ML-r²SCAN, quasi-harmonic to first order gives AuTi5N6 (C2/m) an average linear CTE at room temperature (r2SCAN) of 9 ppm/°C.

ML-HSE06 gives the (11-1) face of NaOH·4H2O (P21/c) (from the bulk band edges) an ionization potential (IP) of 7.1 eV.